Estimates, from a fitted model

For each compound: ML-estimated band gap [eV]; ML-estimated thermal conductivity κ [W m⁻¹ K⁻¹]
Na3Nd(SbS4)2 2.07 0.86
Sb2I4O13 3.20 2.61
GaTeH2Br5 2.86 0.70
Cs1.94K0.06Ba3P4O14 6.36 1.24
Cs2Tl12S13Pb3W 1.62 0.321
K0.05Tl0.95S 1.26 0.50
Ca0.9Ba0.1VO3 [Pm-3m] 0.77 4.90
Li4Cd3P4 [Immm] 1.36 3.79
Ag4SnTe3 0.47 0.294
MgSnP2 1.92 7.8
K2SnCu2Se4 1.43 0.85
KBeSb 1.39 8.6
Sr6Ti4Ho2O17 3.55 2.38
Li2Al2B2O7 6.96 3.67
Li2Gd2TiSiC2O12 3.98 2.11
RbPWO6 3.66 2.14
NaInSe0.9S1.1 2.63 1.59
Zr0.63Ti0.37S3 1.48 3.37
V0.1W0.9S2 1.74 43.5
NbBr0.1N0.9O 2.06 5.1
Mn7GeS5Br 2.05 1.81
Tm4GaBiS9 1.96 0.85
orthorhombic Sr(GaSe2)2 [Cccm, #66] 2.94 1.52
Ba3Se3ClO8 4.49 1.45
SnS4PbAg2 1.44 0.350
Ba2Hf2NiSnS9 1.56 0.86
Pr1.4Eu0.6WO6 3.39 2.75
K0.05Li0.95I [Fm-3m] 5.96 0.90
NaInGe3Se8 2.22 0.70
Sr2MnO2Cu2Se2 1.69 1.88
trigonal K3Li0.05Na0.95S2O8 [P-3m1, #164] 7.69 1.45
Cd3.68Zn0.32GeS6Co0.005 2.59 1.64